These calculated values have been blurred a little, so none is exact

formula  space group  system  method  remark  result
low quartz (SiO2)  -  nearest-neighbour configuration of the B_Si substitutional defect and Al occupying one Si site  approximate HSE06  the host may rearrange around Al_Si–B_Si(+1); the host may rearrange around Al_Si–B_Si(0)  +1/0 thermodynamic level (from VBM) 0.23 eV
SiGe, ordered as zinc blende (the real alloy is random)  -  As_Si-H_i pair  approximate HSE06  As_Si–H_i(0) can rearrange into a lower defect; As_Si–H_i can rearrange into a lower defect  ε(+2/0) − E_V -0.03 eV
β-Ga2O3  C2/m  Fe substituting for Ga immediately neighbouring Li substituting for Ga  approximate HSE06  -  transition level above valence band (0/-1) 1.12 eV
bixbyite In2O3  -  Mg on In's site next to Sn on In's site  approximate HSE06  -  ε(+1/0) − E_V 0.53 eV
monoclinic HfO2  P21/c  Nb substituting for Hf adjacent to the Lu-on-Hf substitution  approximate HSE06  -  transition level above valence band (-1/-2) 5.11 eV
4H-SiC  P63mc  Al_Si substitution paired with Ge substituting for Si  approximate HSE06  -  transition level above valence band (0/-1) 0.16 eV
wurtzite AlN  -  B on Al's site next to Si on Al's site  approximate HSE06  -  +1/0 level relative to the VBM 4.42 eV
monoclinic ZrO2  P21/c  Al atom occupying a Zr site  approximate HSE06  -  transition level above valence band (0/-1) 1.1 eV